Machine-learning estimates, not calculations

Within ML-estimated r²SCAN+rVV10, a ThGe(100)/Ti3B4(001) stack is found to have a work of interfacial separation of 2.14 J m⁻².